Rough figures, taken from calculations and perturbed at random

approximate DFT-HSE06 gives Si at the Hf position neighboring La at the Hf position in ordered Hf₀.₅Zr₀.₅O₂ [Pc, No. 7] (ordered arrangement of the alloy atoms) (remark: La_Hf–Si_Hf(-1) can rearrange into a lower defect) a (0/-) thermodynamic transition level above the valence band edge of 0.88 eV. approximate DFT-HSE06 predicts that O at the N position neighboring C at the B position in BN (boron nitride) [F-43m, No. 216] has a (0/-) thermodynamic transition level above the valence band edge of 5.34 eV. approximate DFT-HSE06 predicts that an oxygen divacancy in zircon-type hafnium silicate has a (0/2-) thermodynamic transition level above the valence band edge of 6.13 eV. approximate DFT-HSE06 predicts that N at the O position in bixbyite yttrium oxide has a (0/-) thermodynamic transition level above the valence band edge of 2.55 eV. approximate DFT-HSE06 gives Sn at the Hf position neighboring N at the O position in monoclinic hafnium oxide a pairing energy ((N(O)–Sn(Hf)) (q = -1) formed from N(O) (q = -1) + Sn(Hf) (q = 0), positive if bound) of 1.08 eV. approximate DFT-r2SCAN gives interstitial Be (Beᵢ) diffusion in GeO₂ (germanium dioxide) [P3₁21, No. 152] (α-quartz, +2 charge state) an energy barrier for migration along [0 0 1] of 0.07 eV. approximate DFT-HSE06 gives Ca on Ga's site next to Ca on Ga's site in wurtzite GaN [P63mc] a pairing energy (Fermi level in the middle of the gap, positive if bound) of -0.18 eV. approximate DFT-HSE06 predicts that an O vacancy defect neighboring Hf at the Al position in alpha-alumina has a pairing energy ((Hf(Al)–Vac(O)) (q = 0) formed from Hf(Al) (q = 0) + Vac(O) (q = 0), positive if bound) of 1.77 eV. approximate DFT-HSE06 gives Y on Al's site next to Zn on Al's site in wurtzite AlN [P63mc] a pairing energy ((Y(Al)–Zn(Al)) (q = +1) formed from Y(Al) (q = 0) + Zn(Al) (q = +1), positive if bound) of 0.16 eV. approximate DFT-HSE06 predicts that an O vacancy defect neighboring La at the Zr position in monoclinic zirconia has a pairing energy (neutral pair from neutral constituents, positive if bound) of 4.24 eV. approximate DFT-HSE06 predicts that an O vacancy defect neighboring P at the Si position in α-quartz silica (remark: P_Si–v_O(+3) may not be converged; the host may rearrange around P_Si–v_O(+2)) has a (3+/2+) thermodynamic transition level above the valence band edge of 0.69 eV. approximate DFT-HSE06 gives C on Si's site next to S on C's site in 4H-SiC [P63mc] (remark: C_Si–S_C can rearrange into a lower defect) a (+/0) thermodynamic transition level above the valence band edge of 2.12 eV. approximate DFT-HSE06 gives interstitial C neighboring a substitutional N dopant in diamond cubic silicon a pairing energy ((N(Si)–Cᵢ) (q = -1) formed from N(Si) (q = -1) + Cᵢ (q = 0), positive if bound) of 3.43 eV. approximate DFT-HSE06 gives a zinc divacancy in InGaZnO₄ (IGZO) [P2/m, No. 10] (ordered arrangement of the alloy atoms) (remark: v_Zn–v_Zn(0) can rearrange into a lower defect; v_Zn–v_Zn can rearrange into a lower defect; the host may rearrange around v_Zn(+1); a lower state of v_Zn(+1) may be missing) a pairing energy ((Vac(Zn)–Vac(Zn)) (q = 0) formed from Vac(Zn) (q = -1) + Vac(Zn) (q = +1), positive if bound) of 1.83 eV. approximate DFT-HSE06 gives C on As's site next to Si on In's site in CuAu-I ordered InGaAs2 [P-4m2] (an ordered alloy) (remark: C_As–Si_In(0) can rearrange into a lower defect) a pairing energy ((C(As)–Si(In)) (q = 0) formed from C(As) (q = -1) + Si(In) (q = +1), positive if bound) of 0.16 eV. approximate DFT-HSE06 gives interstitial Ag (Agᵢ) diffusion in YOF (yttrium oxyfluoride) [R-3m, No. 166] (rhombohedral, +1 charge state) a migration barrier for 3D percolation of 2.67 eV.